Surrogate-model predictions

ML-predicted HSE06 run on monoclinic HfO2 (P21/c), single Si atom replacing O in the first coordination shell of the P-on-Hf substitution (remark: shallow levels aren't counted) finished: thermodynamic -1/-3 level above the valence band = 4.85 eV